A fitted model's guesses for possibly hypothetical materials (not calculations)

| Crystal | Theory | Remark | Static dielectric constant ε_0 |
|---|---|---|---|
| amorphous In0.43Zn0.28Sr0.16Ge0.13O1.345 | ML-r2SCAN | a learned potential made the glass | 13.7 |
| amorphous In0.64Sn0.18Ga0.18O1.59 | ML-r2SCAN | a learned potential made the glass | 15.3 |
| amorphous Si81Lu19 oxide | ML-r2SCAN | a learned potential made the glass | 5.43 |
| amorphous P6Se89Te5 | ML-r2SCAN | a learned potential made the glass | 9.8 |